Neural-network predictions for possibly hypothetical materials (not first-principles results).

Gd₂Zn₃HgO₇ in Pca2₁ by ML-r²SCAN -> optical dielectric constant 4.9